Estimates, from a fitted model

For each compound: ML-estimated fundamental band gap [electronvolts]; ML-estimated melting point [K]; ML-estimated formation enthalpy [eV per atom]
Pt₀.₀₁Nb₀.₉₉O₀.₈₉N, 2.11, 2071, -1.89
Fe(SbF₄)F, 3.56, 762, -2.38
Tl0.5In0.8Sn0.5Se2, 1.27, 929, -0.52
NaIn₃P₂S₁₀, 2.88, 1026, -0.67
monoclinic H₂Ge₆O₁₃ (C2/m), 4.98, 1216, -1.82
Sr2FeGaO5, 2.29, 1796, -2.57
Na₂TeBr₆, 2.29, 737, -1.02
Al2.66Te1.94S1.34Se0.06, 2.48, 1184, -0.86
GdGaS₂.₂₅O₀.₇₅, 2.73, 1473, -2.01
orthorhombic GeS₀.₂Se₀.₈ (Pnma), 1.26, 864, -0.29
KGeI₃, 1.85, 625, -0.85
CsLi₂Cl₃ (cesium lithium chloride), 8.47, 774, -2.19
SmTa₀.₉₉Nb₀.₀₁O₄ (samarium tantalum niobium oxide), 4.89, 2192, -3.54
YSc₂ClO₄, 5.42, 2202, -3.69
Eu₂MnGeSiS₆O, 2.45, 1339, -1.59
Rb2MgGeS4, 3.48, 1122, -1.28
Rb3AsMo3O13, 3.28, 977, -2.04
tetragonal Na₃WBrO₄ (P4/nmm), 4.79, 1101, -2.19
MgGeP₂, 2.08, 1318, -0.41
Zn₀.₉₆Fe₀.₀₄O (zinc iron oxide), 3.34, 1997, -1.80
CaTa₂TiGa₂O₁₁, 3.60, 1700, -2.93
Na3Ca7La3Nb6O28, 4.22, 1890, -3.20
Li₀.₁₃InAg₀.₈₇Se₂ (lithium indium silver selenide), 1.35, 1110, -0.52
Ca₀.₁₄Sr₀.₈₆TiGeO₅, 3.51, 1570, -2.88
BeLaSiO4(OH), 7.03, 1580, -3.07
CuH₃YCl, 2.65, 912, -0.84
Fm-3m Cs2BiAgBr3Cl3, 2.46, 799, -1.39
In2Ge2PbS8, 2.41, 1057, -0.58
Lu₆MnO₁₂ (lutetium manganese oxide), 1.85, 2135, -3.43
Fe7P10Se18Cl8, 1.54, 728, -0.44
AlAg9Te6, 0.73, 1087, -0.22
CdAl1.99Ga0.01Se4, 3.05, 1425, -0.98